Estimates from a network trained on simulations for real and hypothetical materials.

[ML-r2SCAN meta-GGA] glassy Co35Ni31B25Mg9 (remark: a learned potential made the glass): formation energy = -0.1 eV/atom
[ML-r2SCAN+rVV10] amorphous Sn72Al24In4 oxide (remark: a learned potential made the glass): Young's modulus = 138 GPa
[ML-r2SCAN meta-GGA] La2GaRe2Si [P-6m2, no. 187]: plasma frequency = 3.2 eV
[ML-r2SCAN+rVV10 with HSE06 band edges] ordered MoSe1.5S0.5 [P3m1, no. 156], point defect Br(S), at the chemical potential limit most favorable to the defect (remark: further charges may be stable): formation energy with Fermi level in mid gap = 1.1 eV